# Predictions of a model fitted to DFT for real and hypothetical materials

[ML-RPBE] Sr₆Y₆Co₃Si₄Ge₆ in R3̄m, no. 166, (0001) surface plane: ΔE_ads(OH) at the RPBE level = -1.86 eV
[ML-r2SCAN meta-GGA] MgPt₂ in P6₃/mmc, no. 194, Pt/Mg site exchange, charge: 0: formation energy of a pair of neighbouring anti-site defects = 1.78 eV
[ML-r²SCAN+rVV10] Li₂Pt₃Au₅ in R3̄m, no. 166, (011̄5) surface plane: WF = 4.89 eV
[ML-r²SCAN+rVV10 with HSE06 band edges] Re(101̄0)/ML PtTe₂ (remark: this method failed a lab check): barrier height ΦBn = 1.15 eV
[an ML model of a dielectric-dependent hybrid + SOC] KTa₀.₅Nb₀.₅O₃/AgTa₀.₅Nb₀.₅O₃ interface, strained to K₀.₅Ag₀.₅NbO₃ (001) (remark: this method failed a lab check): VBM of KTa₀.₅Nb₀.₅O₃ relative to AgTa₀.₅Nb₀.₅O₃ = -0.67 eV
[ML-r2SCAN meta-GGA] Pt, dilute-limit V incorporation: solution energy relative to the elemental solute = -2.62 eV
[ML-HSE06 + SOC] AlGaAs (43.75% Al)/In₀.₅Al₀.₂₅Ga₀.₂₅As interface, strained to GaAs (001) (remark: this method failed a lab check): VBM of Al₀.₄₃₇₅Ga₀.₅₆₂₅As relative to In₀.₅Al₀.₂₅Ga₀.₂₅As = -0.27 eV
[ML-r²SCAN+rVV10] Mg₂MnCd₁₂Te₃S₁₂ in P1̄, no. 2: r2SCAN-BTE orientationally averaged lattice thermal conductivity at 300 K in the isotopically pure limit = 3.4 W/mK